Task: estimate the ML-DFT (r2SCAN) result for Ti4AuCo (Fddd, #70).
Answer: formation energy -0.29 eV/atom

Q: What does ML-r2SCAN+rVV10 give for PtRb2Cl6 (Cm, #8)?
A: The formation energy is -1.49 eV/atom.

Q: What does ML-DFT (r2SCAN) give for Y2SrO2 (I4/mmm, #139)?
A: The formation energy is -2.50 eV/atom.

Task: estimate the ML-HSE06+D3 result for CaTe2 (P63/mmc, #194).
Answer: formation energy -1.11 eV/atom

Q: What does ML-DFT (r2SCAN) give for CoTaMgGeH (Cm, #8)?
A: The formation energy is -0.22 eV/atom.

Task: estimate the ML-DFT (r2SCAN) result for AlAcSr2O5 (I4/mcm, #140).
Answer: formation energy -3.31 eV/atom

Task: estimate the ML-r2SCAN+rVV10 result for Bi4Pt3 (C2/m, #12).
Answer: formation energy -0.26 eV/atom

Task: estimate the ML-DFT (r2SCAN) result for Ag2SrGeS4 (I-4, #82).
Answer: formation energy -0.84 eV/atom

Task: estimate the ML-DFT (r2SCAN) result for Er2VRu3 (R-3m).
Answer: formation energy -0.44 eV/atom

Task: estimate the ML-DFT (r2SCAN) result for W2PoMn9 (P4/mmm, #123).
Answer: formation energy 0.15 eV/atom

Task: estimate the ML-DFT (r2SCAN) result for Hf3Sc2RbC6 (P21/m, #11).
Answer: formation energy -0.52 eV/atom

Q: What does ML-r2SCAN+rVV10 give for Ti3SiTe4 (Pm-3m, #221)?
A: The formation energy is -0.51 eV/atom.

Q: What does ML-DFT (r2SCAN) give for W3Pa2Si4 (P21/c, #14)?
A: The formation energy is -0.44 eV/atom.

Task: estimate the ML-DFT (r2SCAN) result for Pr2O2(CN2) (P-3m1).
Answer: formation energy -2.29 eV/atom

Q: What does ML-vdW-DF-cx give for AsSe2 (R3m, #160)?
A: The formation energy is 0.00 eV/atom.

Task: estimate the ML-DFT (r2SCAN) result for BiNi2Te (P21, #4).
Answer: formation energy -0.07 eV/atom